# Estimates from a network trained on simulations (not simulated directly)

HoScB4 (space group P6/mmm) by ML-PBEsol (remark: 4f moments left out) → magnetization M 0.000 μB/atom
LaScPoICl3 (space group P-1) by ML-r2SCAN+rVV10 shifted to the HSE06 gap → estimated energy difference ΔE (absorption onset minus band gap) 0.180 eV